# Machine-learning estimates for known or invented materials (not calculations)

| formula | space group | method | formation energy E_f calculated with spin–orbit coupling (SOC) [eV atom⁻¹] |
|---|---|---|---|
| Ti-Co compound Ti5Co3 | No. 123 | ML-DFT-r2SCAN | -0.28 |
| SrSbBO5 | No. 15 | ML-DFT-r2SCAN | -2.40 |
| Sm-Pd-Al-Ni compound Sm2Pd4Al3Ni | No. 115 | ML-DFT-r2SCAN | -0.81 |
| strontium gold silver germanide Sr2AuAg3Ge4 | No. 115 | ML-DFT-r2SCAN | -0.33 |
| Sr3GaBi2 | C2/m | ML-r2SCAN+rVV10 | -0.83 |
| lanthanum palladium oxide La5Pd2O12 | No. 12 | ML-DFT-r2SCAN | -2.63 |
| Y-In-Ga compound Y2In6Ga | No. 12 | ML-DFT-r2SCAN | -0.38 |
| AlPdAuSn | F-43m | ML-DFT-r2SCAN | -0.29 |